# Machine-learning estimates (not first-principles results)

Task: estimate the ML-DFT-r2SCAN result for amorphous As63Mg37 oxynitride with 41% N (remark: a learned potential made the glass).
Answer: εs 11.5

Task: estimate the ML-DFT-r2SCAN result for the (110) surface of Ru-Pd-Ga compound RuPd₄Ga₅ in No. 123.
Answer: surface energy per unit area 1.11 J m⁻²

Task: estimate the ML-r2SCAN+rVV10 result for amorphous Ga₃₇Mo₃₃P₃₀ (remark: a learned potential made the glass).
Answer: energy of formation ΔEf -0.16 eV atom⁻¹

Task: estimate the ML-r2SCAN with hybrid band edges result for an amorphous Mg₀.₉Ta₀.₁O₀.₇N₀.₃/SiGe gate stack (remark: a learned potential made the glass; this method failed a lab check).
Answer: electron tunneling barrier 1.23 eV

Q: What does ML-r2SCAN+rVV10 give for BiOCl monolayer contacted by HfN(100)?
A: The work of adhesion W_adh for rigid separation is 1.18 J m⁻².

Task: estimate the ML-DFT-HSE06 result for a substitutional F impurity at the S site in copper zinc indium sulfide (CuZn₃InS₅) in No. 1 (remark: further charges may be stable).
Answer: (+/0) level relative to the valence band maximum 1.71 eV

Q: What does ML-DFT-r2SCAN give for Cu3Sn4Ir8Pt in P-3?
A: The bulk modulus B0 is 226 GPa.

Q: What does ML-HSE06 + spin-orbit coupling give for Si0.03125Ge0.96875/Al0.25Ga0.75As0.8125P0.1875 on GaAs(001) (remark: this method failed a lab check)?
A: The barrier height for electrons going from Si₀.₀₃₁₂₅Ge₀.₉₆₈₇₅ to Al₀.₂₅Ga₀.₇₅As₀.₈₁₂₅P₀.₁₈₇₅ is 0.23 eV.